# Approximate values from a learned model for real and hypothetical materials (not first-principles results)

When LaGe on α-Ga2O3(0001) is calculated with ML-r2SCAN with HSE06 band edges (remark: this method failed a lab check), the barrier height Φ_Bn is 0.08 eV.
We ran ML-r2SCAN on a neutral O vacancy defect in Zr8C4O3 (space group #12) (under oxygen-rich conditions) and found that its E_form is 5.50 eV.
We ran ML-PBEsol on the (10-12) surface of IrTi3N2 (space group P63/mmc) and found that its surface formation energy is 2.22 J/m^2.
We ran ML-r2SCAN+rVV10 on monolayer GeSe on Sn(101) and found that its W_ad (unrelaxed) is 0.51 J/m^2.